Neural-network predictions for real and hypothetical materials (not simulated directly)

* Mg8TiSn7Sb16 [Pmc2_1, No. 26]: ML-DFT-r2SCAN modulus of rigidity (G) 17 GPa
* ordered Cd0.5Zn0.5Fe2O4 [Cmmm, No. 65]: ML-r2SCAN+U modulus of rigidity (G) 60 GPa
* Mg2Al3Sb4Pd3Rh4 [Pmn21]: ML-r2SCAN+rVV10 modulus of rigidity (G) 50 GPa
* C12H12CdN4Mn5S [P-1, No. 2]: ML-r2SCAN+rVV10 modulus of rigidity (G) 9 GPa
* SrCoSi [P-4, No. 81]: ML-r2SCAN+rVV10 modulus of rigidity (G) 30 GPa
* TiSb2Te7H12S3O11 [P-1, No. 2]: ML-r2SCAN+rVV10 modulus of rigidity (G) 11 GPa
* MnZr5N6 [C2/m, No. 12]: ML-r2SCAN+rVV10 modulus of rigidity (G) 150 GPa
* SrAl2GeO6 [P312, No. 149]: ML-DFT-r2SCAN modulus of rigidity (G) 65 GPa
* SmTiAs2OsAu [R-3]: ML-DFT-r2SCAN modulus of rigidity (G) 47 GPa
* Zr15MoO32 [P1, No. 1]: ML-DFT-r2SCAN modulus of rigidity (G) 94 GPa
* Ti6CBr14 [Cmce, No. 64]: ML-r2SCAN+U modulus of rigidity (G) 11 GPa
* Pt15Se16 [P2/m, No. 10]: ML-DFT-r2SCAN modulus of rigidity (G) 30 GPa